Crystal & Symmetry & Functional & Static k value \\
\hline
yttrium oxyfluoride (YOF) & P4/nmm & ML-DFT-r2SCAN & 14.6 \\